AlGaN2(0001)/YGa6 interface by ML-r2SCAN => areal energy density of the interface 1.01 J m⁻²
Pt2Ga3 on CdSe(10-10) by ML-r2SCAN => areal energy density of the interface 0.71 J m⁻²
GaN(0001)/V3Rh interface by ML-r2SCAN => areal energy density of the interface 1.06 J m⁻²
Zr2Pd on 4H-SiC(0001) by ML-r2SCAN => areal energy density of the interface 1.03 J m⁻²
InGaP2(110)/PdSn interface by ML-r2SCAN => areal energy density of the interface 0.76 J m⁻²
ZnO(10-10)/ScH2 interface by ML-r2SCAN => areal energy density of the interface -3.56 J m⁻²
Ga2AsSb(110)/VRh3 interface by ML-r2SCAN => areal energy density of the interface 0.32 J m⁻²
Si(111)/Pt3In interface by ML-r2SCAN => areal energy density of the interface -1.21 J m⁻²
β-Ga2O3(100)/Er5Si3 interface by ML-r2SCAN => areal energy density of the interface -4.44 J m⁻²
TaV2 on 6H-SiC(000-1) by ML-r2SCAN => areal energy density of the interface 0.72 J m⁻²
Si(111)/HfMo2 interface, with Ag segregated at the interface by ML-r2SCAN => areal energy density of the interface 0.46 J m⁻²
CdSe(0001)/Sc3RuC4 interface by ML-r2SCAN => areal energy density of the interface -1.26 J m⁻²
AlGaN2(0001)/Tl interface by ML-r2SCAN => areal energy density of the interface 1.60 J m⁻²
GaN(000-1)/NiBi2 interface by ML-r2SCAN => areal energy density of the interface 1.44 J m⁻²
SiGe(110)/Cu3Se2 interface by ML-r2SCAN => areal energy density of the interface 0.45 J m⁻²
InAlAs2(110)/ZrMo2 interface by ML-r2SCAN => areal energy density of the interface 0.32 J m⁻²